These calculated values have been blurred a little, so none is exact

approximate HSE06 run on α-quartz SiO2, Zr–F defect pair (Zr_Si–F_O) (remark: the host may rearrange around F_O(0)) finished: binding energy of the complex (neutral defects, isolated defects minus complex) = 0.74 eV
approximate HSE06 run on polar orthorhombic HfO2 [Pca21, No. 29], Zr–Ti defect pair (Zr_Hf–Ti_Hf) finished: binding energy of the complex ((Ti_Hf–Zr_Hf)[0] from Ti_Hf[0] + Zr_Hf[0], isolated defects minus complex) = -0.33 eV
approximate HSE06 run on cubic Y2O3 [Ia-3], Ca on Y's site next to Hf on Y's site finished: binding energy of the complex (neutral defects, isolated defects minus complex) = 4.79 eV
approximate HSE06 run on ZnGaInO4 [P2/m, No. 10], Si–Ga defect pair (Si_Ga–Ga_Zn), alloy with ordered site occupancy finished: binding energy of the complex ((Ga_Zn–Si_Ga)[2+] from Ga_Zn[+] + Si_Ga[+], isolated defects minus complex) = -0.32 eV
approximate HSE06 run on GaN, Ga–C defect pair (Ga_i–C_N) finished: binding energy of the complex ((C_N–Ga_i)[0] from C_N[-] + Ga_i[+], isolated defects minus complex) = 1.5 eV
approximate HSE06 run on zinc-blende GaAs [F-43m], In on Ga's site next to a vacancy of As (remark: v_As can rearrange into a lower defect) finished: binding energy of the complex ((In_Ga–v_As)[-] from In_Ga[0] + v_As[-], isolated defects minus complex) = 0.33 eV
approximate HSE06 run on monoclinic ZrO2 [P21/c], Cl on O's site next to Ta on Zr's site finished: binding energy of the complex (neutral defects, isolated defects minus complex) = 0.51 eV
approximate HSE06 run on MgO [Fm-3m], N on O's site next to N on O's site finished: binding energy of the complex ((N_O–N_O)[-] from N_O[-] + N_O[0], isolated defects minus complex) = 0.5 eV